Estimated by a model fitted to DFT

At the surrogate HSE06 level, a gallium substitutional complexed with a chlorine interstitial defect in c-elemental silicon shows a pair binding energy (positive = bound) for Fermi energy at the valence band edge of 0.76 eV.

At the ML-HSE06 level, copper substituting for gallium complexed with rhenium substituting for gallium in alpha-gallium mononitride shows a pair binding energy (positive = bound) for Cu_Ga^{-1} + Re_Ga^{+2} ⇌ (Cu_Ga-Re_Ga)^{+1} of 1.75 eV.

At the ML-HSE06 level, beryllium substituting for hafnium complexed with a nickel interstitial defect in hafnium(IV) oxide (space group Pca2_1, #29) shows a pair binding energy (positive = bound) for Be_Hf^{-2} + Ni_i^{+1} ⇌ (Be_Hf-Ni_i)^{-1} of 1.77 eV.

At the ML-predicted HSE06 level, boron substituting for hafnium complexed with gallium substituting for hafnium in hafnium zirconate (space group Pc, #7) (ordered alloy) shows a pair binding energy (positive = bound) for B_Hf^{-3} + Ga_Hf^{-1} ⇌ (B_Hf-Ga_Hf)^{-4} of 0.27 eV.

At the ML-HSE06 level, Ca on Si's site next to Mg on Si's site in β-Si3N4 (space group P63/m) shows a pair binding energy (positive = bound) for neutral pair from neutral constituents of 1.92 eV.

According to surrogate HSE06, tin substituting for germanium complexed with zinc substituting for silicon in zincblende SiGe (ordered alloy) has a pair binding energy (positive = bound) for neutral pair from neutral constituents of 0.21 eV.

According to ML-HSE06, a tellurium substitutional complexed with a titanium substitutional in diamond-cubic germanium (space group Fd-3m, #227) has a pair binding energy (positive = bound) for neutral pair from neutral constituents of 0.27 eV.

At the estimated HSE06 level, barium substituting for hafnium complexed with a vanadium interstitial defect in hafnium(IV) silicate (space group I4_1/amd, #141) shows a pair binding energy (positive = bound) for neutral pair from neutral constituents of 7.9 eV.

At the ML-HSE06 level, S on Si's site next to interstitial H in 3C-SiC (space group F-43m) shows a pair binding energy (positive = bound) for Fermi energy at mid-gap of 0.39 eV.

According to ML-HSE06, calcium substituting for aluminum complexed with molybdenum substituting for aluminum in wurtzite aluminium nitride (space group P6_3mc, #186) has a pair binding energy (positive = bound) for Ca_Al^{-1} + Mo_Al^{+2} ⇌ (Ca_Al-Mo_Al)^{+1} of 1.17 eV.

At the ML-HSE06 level, boron substituting for gallium complexed with indium substituting for gallium in monoclinic gallium sesquioxide shows a pair binding energy (positive = bound) for B_Ga^{0} + In_Ga^{0} ⇌ (B_Ga-In_Ga)^{0} of 0.16 eV.

According to ML-predicted HSE06, zinc substituting for molybdenum complexed with zirconium substituting for molybdenum in 2H-moly disulfide has a pair binding energy (positive = bound) for Zn_Mo^{0} + Zr_Mo^{-2} + h⁺ ⇌ (Zn_Mo-Zr_Mo)^{-1} of 0.77 eV.